- BiGaMnO$_{5}$ (Pbam): ML-PBEsol+U band center of the strongest IR absorption 458 cm^-1
- AgCaSScSe$_{2}$ (Cmcm): ML-r²SCAN band center of the strongest IR absorption 151 cm^-1
- Y4Cu4O4Se3S (P4mm): ML-r²SCAN band center of the strongest IR absorption 375 cm^-1
- NaMgCrF6 (P-31c): ML-r²SCAN+U and HSE06 band center of the strongest IR absorption 484 cm^-1
- H$_{6}$Mg$_{2}$Mn (P-3): ML-r²SCAN+U and HSE06 band center of the strongest IR absorption 1379 cm^-1
- KDyCdTe3 (Cmcm): ML-r²SCAN+rVV10 and r²SCAN band center of the strongest IR absorption 98 cm^-1
- Wadsley–Roth Nb$_{9}$O$_{25}$P (I-4): ML-r²SCAN band center of the strongest IR absorption 661 cm^-1
- As$_{4}$GeSnZn$_{2}$ (I-4): ML-r²SCAN band center of the strongest IR absorption 247 cm^-1